Estimates, from a fitted model

Columns: ML-estimated refractive index; ML-estimated coefficient of linear thermal expansion [ppm/K]; ML-estimated enthalpy of formation [eV/atom]; ML-estimated band gap [eV]
Na0.4Cs0.1CoO2 = 2.30 16.9 -1.4 1.01
AgBe4AsO7 = 1.72 6.6 -2.3 4.34
Tl2LiYCl6 = 1.85 30.4 -1.9 4.83
VTiAlO6 = 2.14 6.4 -3.0 2.76
Na14Cr2ON8 = 2.10 23.9 -0.51 1.53
KYW2Se8 = 2.93 17.0 -0.8 1.35
Cs2WO4 = 1.66 28.8 -2.4 5.42
Cr3O22Tl3V3W2 = 2.16 8.9 -2.0 2.07
Sr2InSiN = 3.31 14.4 -0.65 0.62
CsHg(NO3)F2 = 1.61 29.3 -1.2 4.00
KTaSc2S6 = 2.61 14.5 -1.7 1.60
KBa7Mg3F21 = 1.50 21.0 -4.1 9.77
Be2AgBO3F2 = 1.58 13.1 -2.6 4.59
Cs4MgZnBr8 = 1.69 37.3 -1.9 5.45
Li2CaTe2O8 = 1.85 14.1 -1.9 4.06
CuB0.15Ga0.85H2 = 2.36 18.0 -0.03 2.57
CuIn2Te3S10 = 3.09 15.0 -0.25 1.55
Ga7H5O14Rb2 (P21/c) = 1.70 13.7 -1.9 4.77
CsAg(SN)2 = 2.04 31.1 -0.07 2.59
InSeS3 = 2.58 17.6 -0.40 2.00
InSb0.07P0.93 = 3.24 4.7 -0.33 1.19
BaYb3Al3Cl2O15 = 1.72 12.7 -2.7 3.71
Sr3Nd2In2Pb3O15 = 2.18 10.1 -2.3 2.41
K2Ca2S2.8Se0.2O12 = 1.53 21.6 -2.3 6.66
Eu6TcO11 = 2.35 9.2 -3.2 2.16
Ca4Ag2Ru3O11 = 2.56 10.0 -1.9 0.67